Ag₂ZnGeSe₄ in #121, Sb incorporated on the Ge sublattice, under the most favorable growth conditions for the defect by ML-r2SCAN with HSE06 band edges (remark: further charges may be stable) => formation energy E_f of the defect with charge +1 for a Fermi level at the top of the valence band 0.46 eV
TaRuSb in #216, Se incorporated on the Sb sublattice, under the most favorable growth conditions for the defect by ML-r2SCAN with HSE06 band edges (remark: further charges may be stable) => formation energy E_f of the defect with charge +1 for a Fermi level at the top of the valence band 0.62 eV